* amorphous Ta0.81Al0.12Ti0.07O2.34: ML-DFT (r2SCAN) (remark: a learned potential made the glass) static dielectric constant ε_0 17.1
* stack with a mixed oxide of dysprosium (75%) and radium (25%) between amorphous SiO2 and amorphous HfO2: ML-DFT (r2SCAN) (remark: a learned potential made the glass; this method failed a lab check; the HfO2 is largely crystalline) ΔV_T -0.604 V
* cubic GaCa3O(111) surface (Pm-3m, cubic): ML-r2SCAN+rVV10 surface formation energy 1.06 J/m2
* triclinic Ta11ZrHfBi3O36 (P1, triclinic): ML-DFT (r2SCAN) G 78 GPa
* orthorhombic Bi2Se2S (Pnma, orthorhombic), hydrogen at an interstitial site (H_{i}), in the growth that favours it most: ML-r2SCAN+rVV10 with HSE06 band edges (remark: further charges may be stable) ΔH_f (E_F = E_VBM + E_g/2) 0.63 eV
* 1L InSe in contact with Sc(0001): ML-r2SCAN+rVV10 unrelaxed work of separation W_sep 5.61 J/m2
* interface of β-Al0.25In0.5Ga1.25O3 with β-Al0.75Ga1.25O3 on β-Ga2O3(010): an ML model of a dielectric-dependent hybrid+SOC (remark: this method failed a lab check) conduction band discontinuity ΔE_c (positive if higher in β-Al0.75Ga1.25O3) 1.09 eV
* hexagonal Sn3Ba3Si2O13 (P-62m, hexagonal): ML-DFT (r2SCAN) effective mass of electrons 0.42 m0